Sc5Al2Ga3O15 (Pnma) by ML-DFT-HSE06 -> optical dielectric constant 3.62
Ra(BrO3)2 (C2/c) by ML-DFT-r2SCAN -> optical dielectric constant 2.94
trigonal Al3Si7C4N7 (P-3m1) by ML-HSE06, on the structure from r²SCAN -> high-frequency dielectric constant (HSE06) 4.87
triclinic C13H15FO2 (P-1) by ML-DFT-HSE06 -> optical dielectric constant 2.64
RbNbO3 (P-31c) by ML-DFT-r2SCAN -> optical dielectric constant 3.62
orthorhombic Sr7In2S2O16 (Cmcm) by ML-PBE0 -> optical dielectric constant 3.19
triclinic HfMgInCl6F3 (P-1) by ML-DFT-HSE06 -> optical dielectric constant 2.66
orthorhombic ordered La3Hf1.5Ti1.5Mo4O18 (Pmn21) by ML-DFT-HSE06 -> optical dielectric constant 5.88
tetragonal Tl2Ga4Se9 (P4/m) by ML-DFT-r2SCAN -> optical dielectric constant 7.86
alpha-spodumene (LiAlSi2O6) by ML-HSE06, on the structure from r²SCANh -> high-frequency dielectric constant (HSE06) 2.68
triclinic GdGe39PSe8S31 (P1) by ML-DFT-HSE06 -> optical dielectric constant 10.0
triclinic ordered Ba0.5Ca0.5AgF5 (P-1) by ML-r²SCAN and HSE06 -> optical dielectric constant 2.71
rhombohedral Ca3P2O8 (R-3c) by ML-DFT-HSE06 -> optical dielectric constant 2.84
orthorhombic YGaN2 (Pna21) by ML-DFT-r2SCAN -> electronic dielectric permittivity εel (r2SCAN meta-GGA) 5.88
tetragonal Er4Si2O7S3 (I41/amd) by ML-DFT-HSE06 -> optical dielectric constant 4.50
Ag3Tl(AsO4)2 (C2/m) by ML-DFT-HSE06 -> optical dielectric constant 3.96